ML estimates for real and hypothetical materials (not simulated directly):

| Formula | Space group | System | Functional | Remark | Result |
|---|---|---|---|---|---|
| CoSbP | Pbca | - | ML-r2SCAN | - | hole mass 0.46 m_0 |
| Al0.6875Ga0.3125As/Al0.125Ga0.875As0.5625Sb0.4375 on Ge(110) | - | - | ML-HSE06 with spin–orbit coupling | this method failed a lab check | conduction band step from the first layer to the second layer -0.11 eV |
| SrGe | Cmcm | - | ML-r2SCAN | without LO-TO splitting | ω_max(Γ) 192 cm^-1 |
| CuBaF6 | R-3 | - | ML-HSE06 | - | high-frequency dielectric constant 3.31 |
| Ca4AlSi3 | Pmm2 | - | ML-r2SCAN | - | bulk modulus K 51.1 GPa |
| amorphous Mo75Te25 oxide | - | - | ML-r2SCAN+rVV10 | a learned potential made the glass | Young's modulus of elasticity 44.8 GPa |
| P21/c La2SiO5(100) on P63/mmc WSe2(0001) | - | - | ML-r2SCAN+rVV10 with HSE06 band edges | - | valence band step from the substrate to the film -1.20 eV |
| RhSi on ZnO(000-1) | - | - | ML-r2SCAN | - | interfacial energy σ 0.36 J/m² |
| SrCaCr2O8 | I-4m2 | (332) face | ML-r2SCAN | - | E_vac − E_VBM 7.26 eV |
| CaGe0.5Sn0.5O3/LaScO3 interface (substrate: YScO3(001)) | - | - | an ML model of a dielectric-dependent hybrid with spin–orbit coupling | this method failed a lab check | conduction band step from the first layer to the second layer 2.47 eV |
| Ti in Cu at 600 K | - | - | ML-r2SCAN | - | grain-boundary segregation free energy ΔG_seg -0.44 eV |
| Sc3AsSe3 | C2/m | - | ML-r2SCAN | - | high-frequency dielectric constant 10.8 |
| Sr2GeO4 | Ama2 | - | ML-HSE06 | - | predicted Eg 5.39 eV |
| Ta4Nb2C3P3 | C2/c | - | ML-r2SCAN | - | Drude plasma energy ħΩ_p 4.60 eV |
| Cd2AsI | Pmmn | - | ML-r2SCAN+rVV10 | - | ΔHf -0.33 eV/atom |
| TiNiSi-type ScRuSi | - | - | ML-r2SCAN | - | shear modulus μ 60 GPa |
| Y3Zn4Al4 | I-42d | neutral Y vacancy, Y-rich | ML-r2SCAN | - | energy of formation 3.47 eV |
| Ni3MnO4 | Cmc21 | - | ML-r2SCAN+U | - | effective mass of electrons 0.54 m_0 |
| amorphous La–Al–Si–O (14.4 at.% La, 13.7 at.% Al, 9.9 at.% Si and 62 at.% O) | - | - | ML-r2SCAN | a learned potential made the glass | formation energy -3.34 eV/atom |
| BaTi0.5Hf0.5O3/Ca0.5Sr0.5HfO3 interface (substrate: Ba0.5Pb0.5Hf0.5Ti0.5O3(001)) | - | - | an ML model of a dielectric-dependent hybrid with spin–orbit coupling | this method failed a lab check | conduction band step from the first layer to the second layer 1.85 eV |
| Rb6NaYZr2As6 | Ibam | point defect Na_{Y} | ML-DD-RSH-CAM | further charges may be stable | ε(0/-) − Ev 0.58 eV |
| P63/mmc MoTe2(0001) with a F-43m AlAs(110) overlayer | - | - | ML-r2SCAN+rVV10 with HSE06 band edges | - | valence band step from the substrate to the film -0.57 eV |
| C26H34I2N6Ni | P-1 | - | ML-r2SCAN+rVV10 | - | effective mass of electrons 13.3 m_0 |
| NaBO2 | R-3c | - | ML-r2SCAN | - | shear modulus μ 21.3 GPa |
| NdIn3P2Se2 | P-4m2 | (001) face | ML-r2SCAN+rVV10 | 4f levels left out | E_vac − E_VBM 5.30 eV |
| Mn5CrRh2S12 | P4122 | (110) face | ML-RPBE | - | adsorption energy of CH3 calculated with the RPBE functional 0.75 eV |
| Sc3Cr3CuPtO11 | P3m1 | - | ML-r2SCAN+U | - | effective mass of electrons 4.2 m_0 |
| Sr2FeWO6 | P-1 | (01-1) face | ML-r2SCAN+U+rVV10 | - | E_vac − E_VBM 3.87 eV |
| La17H15IO2S | P-1 | - | ML-r2SCAN+rVV10 | - | predicted Eg 0.00 eV |
| Mg2ThS4 | Imma | - | ML-r2SCAN+rVV10 | - | effective mass of electrons 0.72 m_0 |
| amorphous Si–Zn–Sr–O (23.4 at.% Si, 10.3 at.% Zn, 4.6 at.% Sr and 61.7 at.% O) | - | - | ML-r2SCAN with HSE06's shift | a learned potential made the glass; this method failed a lab check | predicted Tauc band gap 4.89 eV |
| Ca2Mn2In5Au14 | P-31m | - | ML-r2SCAN | - | ΔHf -0.35 eV/atom |